Neural-network predictions for materials that may not exist (not calculations):

With ML-r2SCAN+rVV10 with HSE06 band edges, we obtain for Ni(111) on NaTaO3(001) (orthorhombic perovskite structure) an electron barrier of 0.4 eV. With ML-r2SCAN+rVV10 with HSE06 band edges, we obtain for Rh(001) on MgF2(110) (rutile structure) an electron barrier of 3.3 eV. Calculations on Cu3Au(111) on MgF2(110) (rutile structure) with ML-r2SCAN+rVV10 with HSE06 band edges yield an electron barrier of 3.1 eV. With ML-r2SCAN+rVV10 with HSE06 band edges, we obtain for YAlO₃(100) with a Tl(0001) overlayer an electron barrier of 3.0 eV. Calculations on SrHfO₃(001) with an AgMg(110) overlayer with ML-r2SCAN+rVV10 with HSE06 band edges yield an electron barrier of 1.6 eV. Calculations on MgF₂(100) with a Zn(0001) overlayer with ML-r2SCAN+rVV10 with HSE06 band edges yield an electron barrier of 2.2 eV. With ML-r2SCAN+rVV10 with HSE06 band edges, we obtain for Si₂N₂O(110) with an Os(0001) overlayer an electron barrier of 4.3 eV. Calculations on Bi₂O₃(010) with a Zn(0001) overlayer with ML-r2SCAN+rVV10 with HSE06 band edges yield an electron barrier of 1.1 eV. Calculations on LaAlO₃(101̄4) with a Sn(100) overlayer with ML-r2SCAN+rVV10 with HSE06 band edges yield an electron barrier of 1.4 eV. Calculations on Tl(0001) on Y2O3(110) (bixbyite structure) with ML-r2SCAN+rVV10 with HSE06 band edges yield an electron barrier of 2.3 eV. Calculations on HfGeO₄(001) with a NiAl(110) overlayer with ML-r2SCAN+rVV10 with HSE06 band edges yield an electron barrier of 1.7 eV. With ML-r2SCAN+rVV10 with HSE06 band edges, we obtain for Ba(110) on AlF3(11−20) (rhombohedral trifluoride structure) an electron barrier of 1.7 eV. Calculations on LaAlO₃(101̄4) with a Be(0001) overlayer with ML-r2SCAN+rVV10 with HSE06 band edges yield an electron barrier of 1.5 eV. With ML-r2SCAN+rVV10 with HSE06 band edges, we obtain for Zr-terminated SrZrO₃(010) with a Pb(001) overlayer an electron barrier of 2.0 eV. Calculations on Y₂Si₂O₇(111) with a Ni(001) overlayer with ML-r2SCAN+rVV10 with HSE06 band edges yield an electron barrier of 2.4 eV. With ML-r2SCAN+rVV10 with HSE06 band edges, we obtain for Cu(001) on MgO(110) (rock salt structure) an electron barrier of 3.1 eV. With ML-r2SCAN+rVV10 with HSE06 band edges, we obtain for β-gallia-structured Ga₂O₃(010) with a Tl(0001) overlayer an electron barrier of 1.2 eV. With ML-r2SCAN+rVV10 with HSE06 band edges, we obtain for Ta₃N₅(110) with a Re(0001) overlayer an electron barrier of 0.4 eV. Calculations on ZnWO₄(010) with a Ti(0001) overlayer with ML-r2SCAN+rVV10 with HSE06 band edges yield an electron barrier of 0.5 eV. Calculations on Y₂O₃(110) with a Sn(100) overlayer with ML-r2SCAN+rVV10 with HSE06 band edges yield an electron barrier of 2.1 eV. Calculations on NaCl(001) with an AgMg(110) overlayer with ML-r2SCAN+rVV10 with HSE06 band edges yield an electron barrier of 2.4 eV. With ML-r2SCAN+rVV10 with HSE06 band edges, we obtain for LaAlO₃(112̄0) with a Ni(111) overlayer an electron barrier of 1.7 eV. With ML-r2SCAN+rVV10 with HSE06 band edges, we obtain for LaAlO₃(112̄0) with a W(110) overlayer an electron barrier of 1.4 eV. With ML-r2SCAN+rVV10 with HSE06 band edges, we obtain for CuPd(110) on Ca-ended CaZrO3(010) (orthorhombic perovskite structure) an electron barrier of 2.5 eV.